To the reader: each result here is what a machine-learned model estimates the named functional would give, not a calculation or measurement. Some random noise has been added.

[ML-predicted r2SCAN+rVV10] The separation energy per unit area (after relaxation, impurity kept on the side that minimizes the energy) for a film of W(110) on Ta2C(01-11) (anti-CdI2 structure) with Mn impurities at 4.6e14 cm⁻² at the interface (remark: this method has passed no lab check, and failed one on pairs that react) is 4.3 J/m2.
For a system consisting of the Pt(001)/tetragonal zirconia-type ZrO2(001) stack with 3.1 atoms/nm² of Ti between the layers (remark: not checked against measurements), the ML-predicted r2SCAN relaxed film-substrate work of separation is about 1.37 J/m².
Evaluating the work of adhesion (energy per area to part the interface into relaxed surfaces, leaving the impurity where the energy is lower) for a layer of Mg(0001) on a substrate of FeB-type TiB(101) with an amount of S equivalent to 0.23 ML sandwiched between them (remark: this method has passed no lab check, and failed one on pairs that react) with ML-predicted r2SCAN+rVV10 gives 1.74 J/m².
Property: relaxed work of separation (impurity left on the energetically preferred surface); system: an interface holding N at 0.83 monolayer coverage between RuAl(110) and fluorite-type CaF2(110) (remark: not checked against measurements); ML-predicted r2SCAN value: 0.2 J/m².
Estimated impurity-modified work of separation for the Ag(001)/Ta-ended TaN(0001) (ε-TaN structure) interface with 7.7e14 F atoms per square centimetre (remark: this method has passed no lab check, and failed one on pairs that react) (ML-predicted r2SCAN+rVV10): about 1.0 J/m2.
The ML-predicted r2SCAN+rVV10 data give the work of separation (relaxed separated slabs minus the joined interface, per unit area, with the impurity on its preferred side) for Cr(110) on Zr-ended 211 MAX-type Zr2SnC(0001) with F at 3/4 monolayer coverage trapped beneath the film (remark: this method has passed no lab check, and failed one on pairs that react) as about 0.6 J/m2.
According to ML-predicted r2SCAN+rVV10, the relaxed film-substrate work of separation for the CuZn(110)-on-N-ended tungsten carbide-type TaN(0001) interface carrying Al at 0.88 monolayer coverage (remark: this method has passed no lab check, and failed one on pairs that react) equals 3.29 J/m2.
Going by ML-predicted r2SCAN+rVV10, the relaxed film-substrate work of separation for the Pt(111)/ZnO(10-10) (wurtzite structure) boundary decorated with 7.0e14 P atoms per square centimetre (remark: this method failed a lab check: a work of adhesion's change between two substrates) should be 1.0 J/m².
Q: What is the ML-predicted r2SCAN work of separation for the Ti(0001)/rock salt-type ScN(001) interface with an amount of H equivalent to 1.30 ML (remark: not checked against measurements)? A: 2.3 J/m2.
Modelling the Sb(0001)-on-Ta-ended Ta2N(10-11) (ε-Fe2N structure) interface carrying 8.5 atoms of B per square nanometre (remark: not checked against measurements) with ML-predicted r2SCAN, one finds that the separation energy per unit area (after relaxation, impurity kept on the side that minimizes the energy) is 0.92 J/m².
ML-predicted r2SCAN puts the work of separation for Au(001) bonded to In2O3(110) (bixbyite structure) with 1 ML of H in between (remark: not checked against measurements) at about 0.1 J/m2.
The predicted interfacial work of separation (both surfaces relaxed, impurity retained by the one that binds it more strongly) for Sr(111) on N-ended Ta2N(-12-11) (ε-Fe2N structure) with a sheet density of 7.8e14 Zr atoms per cm² where the two meet (remark: this method has passed no lab check, and failed one on pairs that react), using ML-predicted r2SCAN+rVV10, is 1.5 J/m².
In the case of the Sb(0001)/Nb-ended NbB2(0001) (aluminium diboride structure) junction incorporating 6.5e14 Cl atoms per square centimetre (remark: not checked against measurements), the relaxed separation energy per unit area from ML-predicted r2SCAN is 0.38 J/m².
In this work, the relaxed separation work for the AgMg(110)-on-Mg-ended MgB2(0001) (aluminium diboride structure) interface carrying 1.3e15 atoms/cm² of O (remark: not checked against measurements) at the ML-predicted r2SCAN level is 3.0 J/m².
[ML-predicted r2SCAN+rVV10] The relaxed work of separation (cost per unit area of detaching the film, with the impurity on the more favourable face) for the Au(111)/O-ended PdCoO2(0001) (delafossite structure) boundary decorated with 10.4 atoms/nm² of C (remark: this method has passed no lab check, and failed one on pairs that react) is 1.4 J/m².
Modelling the Pt(001)/SiO2(101) (α-cristobalite structure) junction incorporating Cl at an areal density of 5.7 nm^-2 (remark: not checked against measurements) with ML-predicted r2SCAN, one finds that the interfacial work of separation (both surfaces relaxed, impurity retained by the one that binds it more strongly) is 0.1 J/m².
The ML-predicted r2SCAN+rVV10 result for the film-substrate work of separation (including relaxation, with the impurity remaining on the surface where it is more stable) of Fe(110) on CuAl2-type Ni2B(101) with N at an areal density of 2.4 nm^-2 where the two meet (remark: this method has passed no lab check, and failed one on pairs that react) is 4.0 J/m².
The short answer is that the ML-predicted r2SCAN relaxed work of separation for an interface holding an amount of H equivalent to 1/2 ML between Al(111) and molybdenum disilicide-type MoSi2(101) (remark: not checked against measurements) is 1.1 J/m².
